Output of a DFT surrogate for materials that may not exist.

monolayer phosphorene contacted by CoSi2(111) | ML-r2SCAN+rVV10 with HSE06 band edges (remark: this method failed a lab check) | Ec − EF at the interface 0.56 eV
monolayer GeSe on RhTe2 | ML-r2SCAN+rVV10 with HSE06 band edges (remark: this method failed a lab check) | Ec − EF at the interface 1.54 eV
monolayer PtTe2 contacted by HfTe2 | ML-r2SCAN+rVV10 with HSE06 band edges (remark: this method failed a lab check) | Ec − EF at the interface 0.85 eV
monolayer phosphorene on Tl(0001) | ML-r2SCAN+rVV10 with HSE06 band edges (remark: this method failed a lab check) | Ec − EF at the interface 0.29 eV
monolayer PtSe2 on Tl(0001) | ML-r2SCAN+rVV10 with HSE06 band edges (remark: this method failed a lab check) | Ec − EF at the interface 0.59 eV
monolayer SnS contacted by Ti3C2Cl2 | ML-r2SCAN+rVV10 with HSE06 band edges (remark: this method failed a lab check) | Ec − EF at the interface 1.63 eV
monolayer α-In2Se3 (octahedral In down) contacted by As(01-12) | ML-r2SCAN+rVV10 with HSE06 band edges (remark: this method failed a lab check) | Ec − EF at the interface -0.33 eV
monolayer HfS2 on As(0001) | ML-r2SCAN+rVV10 with HSE06 band edges (remark: this method failed a lab check) | Ec − EF at the interface 0.24 eV
monolayer GaS contacted by ZrSiSe | ML-r2SCAN+rVV10 with HSE06 band edges (remark: this method failed a lab check) | Ec − EF at the interface 1.35 eV
monolayer GeSe contacted by ZrC(100) | ML-r2SCAN+rVV10 with HSE06 band edges (remark: this method failed a lab check) | Ec − EF at the interface 1.08 eV
monolayer PtTe2 on Cd(10-10) | ML-r2SCAN+rVV10 with HSE06 band edges (remark: this method failed a lab check) | Ec − EF at the interface 0.66 eV
monolayer PtTe2 on TiTe2 | ML-r2SCAN+rVV10 with HSE06 band edges (remark: this method failed a lab check) | Ec − EF at the interface 0.84 eV
monolayer ZrNCl contacted by Ti3C2Cl2 | ML-r2SCAN+rVV10 with HSE06 band edges (remark: this method failed a lab check) | Ec − EF at the interface 0.25 eV
monolayer GeSe contacted by Sn(100) | ML-r2SCAN+rVV10 with HSE06 band edges (remark: this method failed a lab check) | Ec − EF at the interface 0.90 eV
monolayer WSi2N4 contacted by Rh(111) | ML-r2SCAN+rVV10 with HSE06 band edges (remark: this method failed a lab check) | Ec − EF at the interface 1.37 eV
monolayer arsenene contacted by HfN(100) | ML-r2SCAN+rVV10 with HSE06 band edges (remark: this method failed a lab check) | Ec − EF at the interface 0.44 eV
monolayer GaTe on Ta(100) | ML-r2SCAN+rVV10 with HSE06 band edges (remark: this method failed a lab check) | Ec − EF at the interface 1.23 eV
monolayer SnS contacted by IrTe2 | ML-r2SCAN+rVV10 with HSE06 band edges (remark: this method failed a lab check) | Ec − EF at the interface 1.52 eV
monolayer ZrSe3 on Au(111) | ML-r2SCAN+rVV10 with HSE06 band edges (remark: this method failed a lab check) | Ec − EF at the interface 0.34 eV
monolayer ZrS3 contacted by Ru(10-10) | ML-r2SCAN+rVV10 with HSE06 band edges (remark: this method failed a lab check) | Ec − EF at the interface 0.17 eV
monolayer MoTe2 contacted by Ag(100) | ML-r2SCAN+rVV10 with HSE06 band edges (remark: this method failed a lab check) | Ec − EF at the interface 0.47 eV
monolayer GaSe contacted by PdBi2 | ML-r2SCAN+rVV10 with HSE06 band edges (remark: this method failed a lab check) | Ec − EF at the interface 0.51 eV
monolayer InSe on In(101) | ML-r2SCAN+rVV10 with HSE06 band edges (remark: this method failed a lab check) | Ec − EF at the interface 0.11 eV
monolayer WSSe (Se side down) on Mo(100) | ML-r2SCAN+rVV10 with HSE06 band edges (remark: this method failed a lab check) | Ec − EF at the interface 0.78 eV
monolayer WS2 contacted by Y(0001) | ML-r2SCAN+rVV10 with HSE06 band edges (remark: this method failed a lab check) | Ec − EF at the interface 0.57 eV
monolayer ZrS3 contacted by Pd(110) | ML-r2SCAN+rVV10 with HSE06 band edges (remark: this method failed a lab check) | Ec − EF at the interface 0.47 eV
monolayer HfS2 contacted by RuAl(110) | ML-r2SCAN+rVV10 with HSE06 band edges (remark: this method failed a lab check) | Ec − EF at the interface 0.46 eV
monolayer h-BN on Ni(111) | ML-r2SCAN+rVV10 with HSE06 band edges (remark: this method failed a lab check) | Ec − EF at the interface 2.07 eV
monolayer HfSe2 contacted by Cr(100) | ML-r2SCAN+rVV10 with HSE06 band edges (remark: this method failed a lab check) | Ec − EF at the interface 0.33 eV
monolayer arsenene contacted by Au(110) | ML-r2SCAN+rVV10 with HSE06 band edges (remark: this method failed a lab check) | Ec − EF at the interface 0.65 eV
monolayer GaSe contacted by Fe(100) | ML-r2SCAN+rVV10 with HSE06 band edges (remark: this method failed a lab check) | Ec − EF at the interface 0.99 eV
monolayer PdSe2 on TiN(100) | ML-r2SCAN+rVV10 with HSE06 band edges (remark: this method failed a lab check) | Ec − EF at the interface 0.66 eV